Surrogate-model predictions

* rhombohedral Ga₃PO₇(112̄0)/cubic GaP(110) junction: surrogate r2SCAN+rVV10 work of interfacial separation 1.74 J/m2
* W(110) [Pm3̄n]/cubic Tl₂PtCl₆(110) junction: surrogate r2SCAN+rVV10 (remark: this method failed a lab check: work of separation) work of interfacial separation 1.97 J/m2
* cubic Si(100)/orthorhombic PdSe₂(001) junction: surrogate r2SCAN+rVV10 work of interfacial separation 1.16 J/m2
* cubic PdGa(111)/cubic ThRh₃(111) junction: surrogate r2SCAN+rVV10 work of interfacial separation 3.19 J/m2
* V(110) on Sr-ended SrMoO3(001) (cubic perovskite structure): surrogate r2SCAN+rVV10 (remark: this method has passed no lab check, and failed one on pairs that react) work of separation (WoS) 1.79 J/m2
* cubic Cu₃Au(100)/orthorhombic AlGaN₂(100) [wurtzite (11-20)] junction: surrogate r2SCAN+rVV10 (remark: this method failed a lab check: work of separation) work of interfacial separation 2.06 J/m2
* cubic NbN(100)/orthorhombic SrSn(111) junction: surrogate r2SCAN+rVV10 work of interfacial separation 1.05 J/m2
* tetragonal RuO₂(110)/cubic TiTc(110) junction: surrogate r2SCAN+rVV10 work of interfacial separation 4.53 J/m2
* cubic YZn(100)/monoclinic Nb₂O₅(111) junction: surrogate r2SCAN+rVV10 (remark: this method failed a lab check: work of separation) work of interfacial separation 3.38 J/m2
* Fd-3m YRh2(111) on I4/mmm In(001): surrogate r2SCAN+rVV10 work of interfacial separation 2.87 J/m2
* Bi(0001)–Ti-terminated Ti₂SC(0001) interface: surrogate r2SCAN+rVV10 (remark: this method has passed no lab check, and failed one on pairs that react) work of separation (WoS) 1.87 J/m2
* cubic RuAl(110)/trigonal La₂O₂S(011̄1) junction: surrogate r2SCAN+rVV10 (remark: this method failed a lab check: work of separation) work of interfacial separation 1.34 J/m2
* Pd(001)–PbO(001) interface: surrogate r2SCAN+rVV10 (remark: this method failed a lab check: a work of adhesion's change between two substrates) work of separation (WoS) 1.36 J/m2
* Fd-3m MgAl2O4(100) on I-42m Cu2CdGeSe4(001): surrogate r2SCAN+rVV10 work of interfacial separation 0.87 J/m2
* cubic LaNi₂(100)/tetragonal ZnGa₂Te₄(100) junction: surrogate r2SCAN+rVV10 (remark: this method failed a lab check: work of separation) work of interfacial separation 2.01 J/m2
* cubic SrPd₂(100)/hexagonal Mg(0001) junction: surrogate r2SCAN+rVV10 work of interfacial separation 2.19 J/m2
* hexagonal Ti₂AlC(0001)/cubic BeTe(111)B junction: surrogate r2SCAN+rVV10 (remark: this method failed a lab check: work of separation) work of interfacial separation 2.33 J/m2
* cubic Mo(110)/cubic Gd₂O₃(110) junction: surrogate r2SCAN+rVV10 (remark: this method failed a lab check: work of separation) work of interfacial separation 1.92 J/m2
* cubic LaPt₂(100)/monoclinic Pd₇Se₂(101̄) junction: surrogate r2SCAN+rVV10 work of interfacial separation 3.39 J/m2
* cubic Pt(100)/trigonal SnSe₂(0001) junction: surrogate r2SCAN+rVV10 (remark: this method failed a lab check: work of separation) work of interfacial separation 2.04 J/m2
* tetragonal NbP(001)/tetragonal FeF₂(001) junction: surrogate r2SCAN+rVV10 (remark: this method failed a lab check: work of separation) work of interfacial separation 2.55 J/m2
* cubic ZrRh₃(100)/cubic Fe(110) junction: surrogate r2SCAN+rVV10 work of interfacial separation 4.66 J/m2
* cubic Th(100)/HfO₂(010) [Pbca] junction: surrogate r2SCAN+rVV10 (remark: this method failed a lab check: work of separation) work of interfacial separation 2.59 J/m2
* monoclinic PaOBr₃(101̄)/tetragonal AgAlS₂(110) junction: surrogate r2SCAN+rVV10 work of interfacial separation 0.32 J/m2
* cubic NdS(100)/cubic Ag(100) junction: surrogate r2SCAN+rVV10 work of interfacial separation 1.29 J/m2
* Pnma BaSi2O5(100) on R-3m KErTe2(0001): surrogate r2SCAN+rVV10 work of interfacial separation 1.04 J/m2
* cubic Ti₃InN(100)/TiO₂(100) [P4₂/mnm] junction: surrogate r2SCAN+rVV10 (remark: this method failed a lab check: work of separation) work of interfacial separation 2.49 J/m2
* cubic TaIr₃(110)/hexagonal MoS₂(0001) junction: surrogate r2SCAN+rVV10 (remark: this method failed a lab check: work of separation) work of interfacial separation 2.04 J/m2
* tetragonal MnIr(110)/cubic Rh(110) junction: surrogate r2SCAN+rVV10 work of interfacial separation 4.94 J/m2
* P4/mmm CuAu(110) on I-42d CuInSe2(101): surrogate r2SCAN+rVV10 (remark: this method failed a lab check: work of separation) work of interfacial separation 1.22 J/m2
* Pt(111)–Ti₂N(111) interface: surrogate r2SCAN+rVV10 (remark: this method has passed no lab check, and failed one on pairs that react) work of separation (WoS) 4.35 J/m2
* hexagonal LiPd(101̄0)/cubic VIr₃(100) junction: surrogate r2SCAN+rVV10 work of interfacial separation 4.65 J/m2